Rough figures, taken from calculations and perturbed at random.

At the approximate HSE06 level, the E_bind for neutral pair from neutral constituents (energy released on pairing) for the Ge–O complex (Ge_Si–O_i) in Si is 0.08 eV.
The approximate r2SCAN result for the unrelaxed W_sep of the ZrO2/AgRu interface (remark: a learned potential made the glass) is 0.3 J m-2.
[approximate HSE06] The (-1/-2) CTL above the VBM for the Ti–vacancy complex (Ti_Si–v_C) in 4H-SiC is about 2.7 eV.
As for the ZrGe2/ZnS (110) contact (remark: this method failed a lab check: a barrier's change between two contacts on one III–V crystal; this method failed a lab check: a barrier's change between two nitrides or other such compounds on Si or Ge), the p-SBH with approximate r2SCAN with HSE06 band edges comes out at 2.35 eV.
If approximate r2SCAN (Ansatz, unrelaxed, k points: 4) is used for Se substituting for Ge in plane 1 at the interface of amorphous Ti0.33(Si,Ge)0.67 on Si0.5Ge0.5 (site 3, with 1 Ti, 2 Ge and 1 Si neighbors, sample 2), the resulting bulk-to-site segregation energy is -1.78 eV.
Density functional theory with approximate r2SCAN with HSE06 band edges puts the p-SBH for the GdSi2/Si (001) contact, with segregated Se (remark: this method failed its lab check; 4f levels left out) at about 0.52 eV.
For P-3m1 BaMg2Bi2(10-11) on C2/m As2Te3(001), we find the approximate r2SCAN+rVV10 with HSE06 band edges valence-band edge of BaMg2Bi2 above that of As2Te3 to be about 1.07 eV.
When O as an interstitial at the interface of Ge on Si(001) (1.69×10¹⁴ per cm²) (remark: a nearly equal site gives another shift) is treated with approximate HSE06, the impurity-induced band-offset change (Ge minus Si) is 0.08 eV.
